# A fitted model's guesses for possibly hypothetical materials

O vacancy diffusion in Er₂Ti₂O₇ [Fd3̄m, #227] (ion charge: -2, path: the easiest) was studied in ML-HSE06 on a learned potential's paths, where its migration energy ΔE_m equals 0.35 eV.

As on O's site in MgGa2O4 [Imma] (in the growth that favours it most) was studied in ML-r²SCAN with HSE06 band edges (remark: further charges may be stable), where its formation energy for E_F in the middle of the band gap equals 3.76 eV.